These calculated values have been blurred a little, so none is exact.

Question: For a substitutional boron impurity at the carbon site complexed with the hydrogen interstitial in 4H-SiC, what is the Ec − ε(2−/0) in approximate HSE? Answer: about 0.40 eV.
Here the Ec − ε(2−/0) for a substitutional titanium impurity at the hafnium site complexed with an oxygen self-interstitial in ferroelectric orthorhombic HfO₂ is given by approximate HSE as 3.5 eV.
Approximate HSE Ec − ε(2−/+) for a substitutional phosphorus impurity at the tellurium site complexed with a substitutional phosphorus impurity at the tellurium site in zinc-blende CdTe (F-43m, No. 216) (remark: a lower state of P_Te–P_Te(+1) may be missing): about 1.04 eV.
In this work, the Ec − ε(+/2+) for a substitutional tungsten impurity at the hafnium site complexed with an oxygen vacancy in HfZrO₄ (Pc, No. 7, long-range-ordered alloy) at the approximate HSE level is 2.0 eV.
For a substitutional nitrogen impurity at the oxygen site complexed with a substitutional sodium impurity at the zinc site in wurtzite ZnO (P6₃mc, No. 186), the Ec − ε(−/2+) expected from approximate HSE is about 1.2 eV.
When a substitutional zirconium impurity at the lanthanum site complexed with the hydrogen interstitial in hexagonal La₂O₃ is treated with approximate HSE, the Ec − ε(0/2+) is 1.71 eV.
Using approximate HSE, we find that the Ec − ε(0/+) for a substitutional calcium impurity at the aluminum site complexed with a substitutional magnesium impurity at the aluminum site in sapphire (Al₂O₃) (remark: the host may rearrange around Ca_Al–Mg_Al(+1)) is about 7.5 eV.
Within approximate HSE, the Ec − ε(2−/0) for substitutional magnesium complexed with substitutional sulfur in diamond (C) comes to about 0.02 eV.
